Surrogate-model predictions for known or invented materials (not first-principles results)

According to ML-r2SCAN+D4, monoclinic MnFe2CoIr2S9 (C2/c) has a predicted energy gap of 0.00 eV.

At the ML-r2SCAN+rVV10 level, amorphous Ge3Se45Te52 (remark: a learned potential made the glass) shows a tensile modulus of 16.8 GPa.

According to ML-r2SCAN+rVV10 with HSE06 band edges, the Mg(0001)/ML MoSe2 junction (remark: this method failed a lab check) has an n-type barrier height of 0.54 eV.

According to ML-r²SCAN, an isolated La impurity in cubic Sn (Fd-3m) has a solution enthalpy referenced to the pure solute element of -0.37 eV.